# Machine-learning estimates for known or invented materials

crystal & symmetry & functional & reflectance R (hν < Eg) \\
\hline
BC2FGa2 & Pnma, #62 & ML-r²SCAN & 0.15 \\
rubidium manganese phosphide RbMnP & P4/nmm, #129 & ML-HSE06 & 0.19 \\
Na2FeCuF6 & P63/m & ML-HSE06 & 0.053 \\
BaS9Se6Sr3 & R3, #146 & ML-r2SCAN and r2SCAN+rVV10 & 0.17 \\
IORb3 & P6_3/mmc, #194 & ML-r2SCAN and r2SCAN+rVV10 & 0.07 \\
nickel technetium oxide Ni2Tc3O8 & P6_3mc, #186 & ML-r2SCAN+U and HSE06 & 0.18 \\
chromium technetium fluoride Cr2TcF9 & P-3m1, #164 & ML-HSE06 & 0.055 \\
barium iron tantalum oxide Ba3FeTaO7 & I4mm, #107 & ML-HSE06 & 0.12 \\
AlO6TeY & P-31c, #163 & ML-r²SCAN & 0.09 \\
As8Cd2Ga8HfS6Sr2 & Pc, #7 & ML-HSE06 & 0.22 \\
strontium magnesium cobalt fluoride SrMgCoF6 & C2/c, #15 & ML-r2SCAN+U and HSE06 & 0.032 \\
In2W2BrClO8 & Cmcm & ML-r²SCAN & 0.09 \\
rubidium bismuth sulfide RbBiS2 & R-3m, #166 & ML-HSE06 & 0.20 \\
CMg2O10Si2Y2 & P2_1/c, #14 & ML-r2SCAN+U and HSE06 & 0.07 \\
CGa2O & R-3m, #166 & ML-r²SCAN & 0.20 \\
rubidium lithium hafnium sulfide Rb2Li2HfS4 & C2/m, #12 & ML-HSE06 & 0.13 \\
KYZnSe3 & Cmcm & ML-HSE06 & 0.15 \\
Br5F5Rb2 & R-3, #148 & ML-HSE06 & 0.067 \\
F2Nd2O7Ta2 & C2/m, #12 & ML-r²SCAN & 0.12 \\
barium thallium silver fluoride Ba4Tl3AgF20 & Pcca, #54 & ML-r²SCAN & 0.066 \\
Cl2Ge & R-3m, #166 & ML-HSE06 & 0.13 \\
LiSTeY & R-3m, #166 & ML-HSE06 & 0.17 \\
F6Hf3O4Pb & P2_1, #4 & ML-HSE06 & 0.09 \\
SSe & I4/mcm, #140 & ML-r2SCAN and r2SCAN+rVV10 & 0.17 \\